{"compound": "BiSb (bismuth antimonide)", "space_group": "P6_3mc", "system": "Mg-on-Bi substitution", "method": "ML-HSE06 hybrid DFT", "remark": "further charges may be stable", "transition level above valence band (+1/0) [eV]": 0.02}
{"compound": "Ca2Mn14Fe3As6O45", "space_group": "R3", "method": "ML-r²SCAN+U", "shear modulus [GPa]": 80}